Sc₂MnIr₄Ga₃ in #115 by ML-r2SCAN meta-GGA => ρ0 × λ 27.5 ×10⁻¹⁶ Ω m²